YThZr2Co2Ni2 in Cm
functional: ML-r2SCAN meta-GGA
estimated band gap: 0.00 eV

tetragonal TaO2 (101) contact to orthorhombic Ca3SiO (100)
functional: ML-r2SCAN+rVV10 with HSE06 band edges
remark: this method failed a lab check
electron barrier: 0.75 eV

orthorhombic Cd5Se4Te in Aea2
functional: ML-r2SCAN meta-GGA
shear modulus: 14.8 GPa

GeO2 (0001) (quartz structure)–V (110) interface
functional: ML-r2SCAN+rVV10 with HSE06 band edges
electron barrier: 0.80 eV

non-crystalline Mg-Zr-Hf-La-O (cation ratio Mg:Zr:Hf:La = 32:29:23:16)
functional: ML-r2SCAN+rVV10
remark: a learned potential made the glass
formation energy: -3.51 eV/atom

anti-ThCr2Si2-type La2BiO2 (103) deposited on perovskite GdScO3 (110)
functional: ML-r2SCAN+rVV10
remark: this method failed a lab check
work of separation: 1.48 J/m²

FeB-type ZrGe (110) contact to tetragonal BiOCl (001)
functional: ML-r2SCAN+rVV10 with HSE06 band edges
remark: this method failed a lab check
electron barrier: -0.37 eV

orthorhombic aluminum cobalt germanide AlCoGe in Ibam
functional: ML-r2SCAN meta-GGA
shear modulus: 76 GPa